Estimates for ideal, clean interfaces

Crystal; Functional; Remark; Ideal work of separation [J m-2]
rhombohedral YOF (01-12)/rhombohedral KLaO2 (0001) junction; ML-r²SCAN+rVV10; -; 0.39
cubic BP (100)/cubic Cs2PtCl6 (100) junction; ML-r²SCAN+rVV10; -; 0.19
Fd-3m LaNi2(100) on Pmc21 AlInN2(010) [wurtzite (10-10)]; ML-r²SCAN+rVV10; this method failed a lab check: work of separation; 3.06
tetragonal Ba2CaWO6 (110)/cubic RbAu (100) junction; ML-r²SCAN+rVV10; -; 0.68